ML estimates (not simulated directly):

We ran ML-DFT-r2SCAN on Tb2In2Sn [#127] and found that its mean ε2 over 800–2500 nm (interband only, no Drude term) is 41.2.
We ran ML-DFT-r2SCAN on Sc6CP2 [#14] and found that its Im ε_inter at ħω = 2 eV is 10.2.